ML-r2SCAN+rVV10 predicts that Ba6As2PS in P2_1/c has an incompressibility of 29.1 GPa.